Neural-network predictions for possibly hypothetical materials (not first-principles results):

According to ML-r2SCAN with HSE06 band edges, a Tl/c-BN(001) Schottky contact (remark: this method failed a lab check) has an n-SBH of 3.0 eV.

At the ML-r2SCAN+rVV10 with HSE06 band edges level, Ca(100) on a RuSi(100) substrate (remark: this method failed a lab check) shows an n-SBH of 0.4 eV.

At the ML-r2SCAN+rVV10 with HSE06 band edges level, C on Se's site in LaSe2 (P21/c) (remark: further charges may be stable) shows a transition level ε(-1/0) measured from the VBM of 0.4 eV.

At the ML-r2SCAN+U level, Ca4Mg2V6O21 (calcium magnesium vanadium oxide) (P1) (remark: without LO-TO splitting) shows an ω_max(Γ) of 965 cm-1.

At the ML-r2SCAN+rVV10 with HSE06 band edges level, PdCoO2(0001) on a SrTiO3(100) substrate (remark: this method failed a lab check) shows an n-SBH of 0.5 eV.

According to ML-r2SCAN, Ti3InC (titanium indium carbide) (Pm-3m) has a ħω_p of 2.6 eV.

At the ML-r2SCAN+rVV10 level, amorphous germanium-arsenic-tellurium (38 at.% Ge, 29 at.% As and 33 at.% Te) (remark: a learned potential made the glass) shows an energy of formation of 0.1 eV/atom.

At the ML-r2SCAN level, a dilute As solute in Ti (P63/mmc) shows a solution energy E_sol (elemental solute reference) of -1.7 eV.

At the ML-r2SCAN+rVV10 level, a film of Ir(001) on Ti-terminated TiB2(0001) (remark: this method failed a lab check) shows a separation work of 6.6 J m⁻².

According to ML-r2SCAN, amorphous Hf58Lu42 oxide (remark: a learned potential made the glass) has a DC dielectric constant of 17.

At the ML-r2SCAN+rVV10 level, Li2RhYSe4 (lithium rhodium yttrium selenide) (Cm) shows a shear modulus of elasticity of 29 GPa.

According to ML-r2SCAN, a (11-23)-oriented WSbAsSe2 surface (P312) has a VBM depth below vacuum of 4.9 eV.

According to ML-r2SCAN with HSE06 band edges, Ti_{Ta} in Sr4RhTaO8 (strontium rhodium tantalum oxide) (Cmmm) (under the most favorable growth conditions for the defect) (remark: further charges may be stable) has a defect formation energy at mid-gap of -0.9 eV.

According to ML-r2SCAN with HSE06 band edges, an YSi/Ge(110) Schottky contact (remark: this method failed a lab check) has an n-SBH of 0.6 eV.

According to ML-r2SCAN+U, Li2VO3 (lithium vanadium oxide) (P1) has a CBM effective mass of 5 m_e.

According to ML-r2SCAN with HSE06 band edges, Zr_{i} in CaAlO(BO3) (Ccc2) (under the most favorable growth conditions for the defect) (remark: further charges may be stable) has a defect formation energy at mid-gap of 1.9 eV.

At the ML-HSE06 level, Sr2PtTe (strontium platinum telluride) (Fm-3m) shows a predicted E_g of 1.3 eV.

According to ML-r2SCAN, an amorphous SiO2/HfO2 gate stack with 75% Ta–25% Pa oxide dipole layer (remark: a learned potential made the glass; this method failed a lab check; the HfO2 is largely crystalline) has a V_t shift of -0.21 V.

At the ML-r2SCAN level, zirconium-cobalt-boron amorphous alloy (65 at.% Zr, 26 at.% Co and 9 at.% B) (remark: a learned potential made the glass) shows a mass density of 6.9 g/cm3.

According to ML-r2SCAN, LaF3 (lanthanum fluoride) (P-3c1) (300 K) has a k_L (no isotope scattering) of 2.0 W/(m K).

At the ML-r2SCAN level, a crystalline TaWN2 gate electrode on a-ZrO2, with 4.5 interfacial O atoms per nm² (remark: a learned potential made the glass; this method failed a lab check) shows an effective work function of 4.4 eV.

At the ML-r2SCAN level, amorphous Hf95La5 oxynitride with 50% N (remark: a learned potential made the glass) shows a DC dielectric constant of 25.

At the ML-r2SCAN+rVV10 with HSE06 band edges level, monolayer HfSe2 on RuO2(110) (remark: this method failed a lab check) shows an n-SBH of 0.7 eV.

At the ML-r2SCAN+U level, La2FeTeO7 (Imma) shows a CBM effective mass of 0.6 m_e.

According to ML-r2SCAN, Sr4Sc8TaS18 (C2/m) has a bulk modulus B of 60 GPa.

According to ML-r2SCAN+rVV10, TlGeSe3 (P21/c) has a bulk modulus B of 21 GPa.

At the ML-r2SCAN+rVV10 level, Sr3Sn4 (Cm) (remark: without LO-TO splitting) shows an ω_max(Γ) of 159 cm-1.

At the ML-HSE06 level, SiB4CO6 (F-43m) shows a predicted E_g of 5.8 eV.

At the ML-HSE06 level, BiMg2TaO6 (bismuth magnesium tantalum oxide) (R3) shows a predicted E_g of 4.3 eV.

According to ML-RPBE, the (001) surface plane of ZrCoSi (zirconium cobalt silicide) (Pnma) has a RPBE adsorption energy of CO of -2.2 eV.

At the ML-r2SCAN+rVV10 level, a (10-14)-oriented Sb3AsO6 surface (R-3m) shows a surface energy γ of 0.2 J m⁻².

According to ML-HSE06, KAg3Ta12O32 (potassium silver tantalum oxide) (P222) has a predicted E_g of 3.8 eV.